Predictions of a model fitted to DFT:

We ran ML-r2SCAN meta-GGA on a-Fe61P19Mo20 (remark: a learned potential made the glass) and found that its E_form is -0.1 eV per atom.